Compound, Space group, System, Theory, Remark, Result
bcc Nb(110)/trigonal Ag2BaS2(0001) Schottky contact, -, -, ML-r2SCAN+rVV10 with HSE06 band edges, this method failed a lab check, ΦBn 0.01 eV
RbAg2ScF6, R-3, -, ML-HSE06, -, estimated energy band gap 4.61 eV
EuIn, "Cmcm, orthorhombic", -, ML-PBEsol with spin–orbit coupling, -, bulk resistivity at room temperature 46.1 μΩ cm
FrCsPBr7, "Cmcm, orthorhombic", -, ML-r2SCAN+rVV10, -, effective hole mass 1.71 m₀
Ba2NF, "I41/amd, tetragonal", Mg dopant on a Ba site, ML-HSE06, further charges may be stable, (0/1+) charge transition level above the VBM 0.26 eV
Sr4BiNTe, "I4mm, tetragonal", -, ML-r2SCAN and r2SCAN+rVV10, -, high-frequency relative permittivity 7.13
Ta2Be15Cu28Ni9 (10-14), "R-3m, rhombohedral", -, ML-r²SCAN, -, surface formation energy 2.17 J/m2
MgIn2As2Br2, R-3m, temperature: 300, ML-r2SCAN+rVV10, -, "isotopically pure average lattice thermal conductivity at room temperature (r2SCAN, BTE) 4.0 W/(m K)"
Y2FeZn4Ge3, P-4m2, "neutral Fe vacancy, Fe-rich", ML-r²SCAN, -, formation energy -0.06 eV
Nb6Ge3N2, "P-31m, trigonal", -, ML-r²SCAN, -, ΔHf -0.71 eV atom⁻¹
amorphous Si0.09As0.43S0.48, -, -, an ML model of a learned potential, -, mass density 2.92 g/cm^3
Na3VO2(HIO6)·5H2O, "P-1, triclinic", -, ML-HSE06, -, estimated energy band gap 4.62 eV
tungsten sulfide selenide, "P-3m1, trigonal", "B at an interstitial site, in the growth that favours it most", ML-r2SCAN+rVV10 with HSE06 band edges, further charges may be stable, formation energy with the Fermi level at midgap 3.60 eV
PdY6Ga2O8, "Fm-3m, cubic", -, ML-r²SCAN, -, high-frequency relative permittivity 8.2
Ta2Co on a BAs(001) substrate, -, -, ML-r2SCAN with HSE06 band edges, this method failed a lab check, ΦBn 1.21 eV
amorphous Ag0.34As0.35S0.31, -, -, ML-r2SCAN+rVV10, a learned potential made the glass, elastic modulus (E) 37.9 GPa